Surrogate-model predictions

At the estimated HSE level, B at the Al position complexed with a vanadium interstitial in theta-Al₂O₃ (remark: shallow levels aren't counted) shows a transition level above valence band (+3/+2) of 0.05 eV.
At the estimated HSE level, the B_Ge-Br_O complex in rutile GeO₂ (remark: shallow levels aren't counted) shows a transition level above valence band (+2/+1) of 0.37 eV.
At the estimated HSE level, the Hf_B-Y_B complex in h-BN in P6₃/mmc, no. 194 (remark: shallow levels aren't counted) shows a transition level above valence band (+1/0) of 3.84 eV.
At the estimated HSE level, the As_N-Mg_Al complex in wurtzite AlN in P6₃mc, no. 186 (remark: shallow levels aren't counted) shows a transition level above valence band (+2/+1) of 1.03 eV.
According to ML-estimated HSE, the Ga_Si-Crᵢ complex in 4H-SiC (remark: shallow levels aren't counted) has a transition level above valence band (+1/0) of 1.6 eV.
According to surrogate HSE, the Beᵢ-Hᵢ complex in beta-Si₃N₄ in P6₃/m, no. 176 (remark: shallow levels aren't counted) has a transition level above valence band (+3/+1) of 1.17 eV.
According to ML-estimated HSE, the Cu_Hf-Cuᵢ complex in ferroelectric orthorhombic HfO₂ (remark: shallow levels aren't counted) has a transition level above valence band (-1/-2) of 3.15 eV.
According to estimated HSE, the Ta_Hf-Nᵢ complex in HfZrO₄ in Pc, no. 7 (an ordered alloy) (remark: shallow levels aren't counted) has a transition level above valence band (0/-1) of 4.72 eV.
According to ML-predicted HSE, the Cd_Ga-F_P complex in cubic GaP (remark: shallow levels aren't counted) has a transition level above valence band (0/-1) of 1.49 eV.
At the ML-estimated HSE level, the Si_Sc-Cuᵢ complex in cubic Sc₂O₃ in Ia3̄, no. 206 (remark: shallow levels aren't counted) shows a transition level above valence band (0/-2) of 5.31 eV.
At the ML-HSE level, Y on Ga's site next to a vacancy of N in wurtzite GaN in P63mc (remark: shallow levels aren't counted) shows a transition level above valence band (0/-1) of 3.1 eV.
At the surrogate HSE level, the Cl_O-Mo_Be complex in alpha-BeO (remark: shallow levels aren't counted) shows a transition level above valence band (+1/0) of 6.8 eV.
According to surrogate HSE, the Ag_Ti-V_O complex in anatase (TiO₂) (remark: shallow levels aren't counted) has a transition level above valence band (+1/-1) of 1.49 eV.
At the surrogate HSE level, the K_Y-Liᵢ complex in C-type Y₂O₃ (remark: shallow levels aren't counted) shows a transition level above valence band (+1/-1) of 0.97 eV.
According to ML-predicted HSE, the P_Ga-Si_In complex in CuAu-I ordered InGaAs₂ (an ordered alloy) (remark: shallow levels aren't counted) has a transition level above valence band (+3/+2) of 0.17 eV.
According to ML-HSE, the Na_Ga-V_As complex in zincblende GaAs in F4̄3m, no. 216 (remark: shallow levels aren't counted) has a transition level above valence band (+1/-1) of 0.47 eV.